Calculated results with some random noise added

| crystal | symmetry | system | functional | remark | result |
|---|---|---|---|---|---|
| bixbyite yttrium sesquioxide | - | N on the O site neighboring the Y vacancy | approximate HSE06 | N_O–v_Y(-4) may not be converged | E(-4/-3) - E_VBM 3.78 eV |
| monoclinic zirconium(IV) oxide | P21/c, no. 14 | C on the O site neighboring La on the Zr site | approximate HSE06 | - | E_CBM - E(0/+3) 2.81 eV |
| h-boron nitride | - | Be on the B site neighboring Mg on the B site | approximate HSE06 | Be_B–Mg_B(-2) has rearranged away from the named sites | E_bind (EF = Ev + Eg/2, isolated defects minus complex) -0.23 eV |
| beta-trisilicon tetranitride | - | Si on the N site neighboring an O interstitial defect | approximate HSE06 | Si_N–O_i(+3) can rearrange into a lower defect; the host may rearrange around Si_N–O_i(+3); Si_N–O_i(+1) can rearrange into a lower defect; the host may rearrange around Si_N–O_i(+1); Si_N–O_i can rearrange into a lower defect | E(+1/+3) - E_VBM 0.83 eV |